# Learned estimates of DFT results for possibly hypothetical materials (not first-principles results)

monoclinic NaRbHPO$_{3}$ in C2, #5; ML-r²SCAN and r²SCAN+rVV10; highest polar LO phonon frequency 2292 1/cm
orthorhombic Sr$_{2}$Se$_{5}$As$_{5}$ in Pnma, #62; ML-r²SCAN and r²SCAN+rVV10; highest polar LO phonon frequency 286 1/cm
Ba2Sr3CaO6 in C2/m; ML-r²SCAN and r²SCAN+rVV10; highest polar LO phonon frequency 468 1/cm
Na3Mo3H3C10N3O10 in Pna21; ML-r²SCAN; highest polar LO phonon frequency 3050 1/cm